At the ML-r²SCAN+rVV10 level, a neutral vacancy on the Te sublattice (V_Te) in GeTe (Fm-3m) (Te-rich) shows a formation energy without structural relaxation of 2.35 eV.
According to ML-r2SCAN, a neutral vacancy on the As sublattice (V_As) in Sr2Mo3As3 (P-6m2) (As-rich) has a formation energy without structural relaxation of 3.61 eV.
According to ML-r2SCAN, a neutral vacancy on the Cu sublattice (V_Cu) in Na2CuAlF7 (C2/c) (Cu-rich) has a formation energy without structural relaxation of 5.8 eV.
According to ML-r2SCAN, a neutral Ag vacancy in Y6AgAu2 (P4/m) (Ag-rich) has a formation energy without structural relaxation of 1.43 eV.